Machine-learning estimates, not calculations

{"formula": "film of chalcopyrite CuAlTe2 (110) on cubic Na2Se (110)", "xc": "ML-estimated r2SCAN+rVV10", "work of separation [J/m²]": 0.5}
{"formula": "film of hexagonal Ru (10-11) on cubic SrPd2 (111)", "xc": "ML-estimated r2SCAN+rVV10", "work of separation [J/m²]": 2.86}